{"formula": "BS2", "sg": "P21/c", "case": "Si on the S site, at the allowed chemical potentials that minimize its formation energy", "xc": "ML-r2SCAN+rVV10 with HSE06 band edges", "remark": "further charges may be stable", "formation energy (EF = Eg/2) [eV]": 2.52}
{"formula": "orthorhombic inverse perovskite Sr3SiO", "case": "Nd on the Sr site, at the allowed chemical potentials that minimize its formation energy", "xc": "ML-r2SCAN+rVV10 with HSE06 band edges", "remark": "further charges may be stable", "formation energy (EF = Eg/2) [eV]": 0.22}